Machine-learning estimates, not calculations

According to ML-predicted r2SCAN+rVV10, a film of ZrSi(010) on Al(111) has a work of separation of 2.1 J/m².
According to ML-predicted r2SCAN+rVV10, Pm-3m ScRh3(100) on Fm-3m Li2O(111) (remark: this method failed a lab check: work of separation) has a work of separation of 1 J/m².
At the ML-predicted r2SCAN+rVV10 level, P-3m1 Co2AlSi2(0001) on P-3m1 AgScSe2(0001) (remark: this method failed a lab check: work of separation) shows a work of separation of 1.4 J/m².
At the ML-predicted r2SCAN+rVV10 level, P6/mmm LaZn5(0001) on Pa-3 PdSb2(111) shows a work of separation of 2.4 J/m².
According to ML-predicted r2SCAN+rVV10, I213 Hg3S2Cl2(100) on F-43m SiC(110) has a work of separation of 1.7 J/m².
According to ML-predicted r2SCAN+rVV10, a film of Ti(0001) on BaAgSb(10-10) (remark: this method failed a lab check: work of separation) has a work of separation of 1.5 J/m².
According to ML-predicted r2SCAN+rVV10, a film of TaIr3(110) on ScRh3(111) has a work of separation of 4.6 J/m².
At the ML-predicted r2SCAN+rVV10 level, a film of LiCl(100) on V2O5(001) shows a work of separation of 0.2 J/m².
At the ML-predicted r2SCAN+rVV10 level, a film of CrB(010) on TiO(001) shows a work of separation of 3.6 J/m².
According to ML-predicted r2SCAN+rVV10, a film of NbIr3(100) on Nb3Au(100) has a work of separation of 5.2 J/m².
At the ML-predicted r2SCAN+rVV10 level, a film of Ti3AlN(110) on Bi2In4S9(001) (remark: this method failed a lab check: work of separation) shows a work of separation of 3.4 J/m².
At the ML-predicted r2SCAN+rVV10 level, Pm-3m Ti3InN(100) on P4/nmm SrTiN2(001) (remark: this method failed a lab check: work of separation) shows a work of separation of 1.5 J/m².